The numbers that follow are not calculations or measurements: all are machine-learned estimates of what the specified method would give. Some random noise has been added.

The best-site segregation energy (interface minus semiconductor interior) for S at a site normally held by Si at the buried interface of Zr5Te4-covered Si(110) (remark: an idealized interface), according to estimated r2SCAN, is about -3.64 eV.
Estimated r2SCAN+rVV10 predicts the relaxed work of separation for Ni(111) on TaN-ended TaN(11-21) (ε-TaN structure) with 1.9 atoms/nm² of N where the two meet (remark: this method has passed no lab check, and failed one on pairs that react) to be about 3.33 J/m².
Note on the 1NN complex of a single Sc atom replacing Si with an interstitial Ru atom in Si (Fd-3m): binding energy (neutral pair relative to its separate neutral parts, positive if bound) with estimated HSE06 is about 2.3 eV.
What does estimated HSE06 give for the binding energy (drop in energy from two distant neutral defects to one neutral pair) of an extra Zr atom between lattice sites with Hf substituting for Ce as its nearest neighbour in CeO2 (Fm-3m)? about 1.5 eV.
According to estimated HSE06, the pair dissociation energy (energy needed to split the neutral pair into isolated neutral defects) for the S_O substitutional defect paired with an interstitial vanadium atom at nearest-neighbour distance in α-quartz SiO2 equals 0.6 eV.
In the case of the Nb_i defect bound to a single N4V defect in silicon, the attachment energy (one extra neutral interstitial joining a neutral cluster, positive if bound) from estimated HSE06 is 0.01 eV.
Property: relaxed interfacial work of separation; system: Ir(001) on bixbyite-type Y2O3(110) with B impurities at 6.3e14 cm⁻² where the two meet (remark: this method failed a lab check: a work of adhesion's change between two substrates); estimated r2SCAN+rVV10 value: 2.3 J/m².
When the Li interstitial and Na occupying one Ga site in adjacent positions in the GaN lattice is treated with estimated HSE06, the neutral binding energy (referenced to the two isolated neutral defects, positive if pairing is favoured) is 3.13 eV.
For the vacancy-dopant cluster binding energy (amount by which the neutral cluster lies below all its isolated neutral parts) of the CZn2V cluster in Si (Fd-3m), estimated HSE06 yields 3.7 eV.
For S at an interstitial site as a nearest neighbour of Sc substituting for In in In2O3, we find the estimated HSE06 pair binding strength (energy by which the neutral pair lies below its separate neutral constituents) to be 0.5 eV.
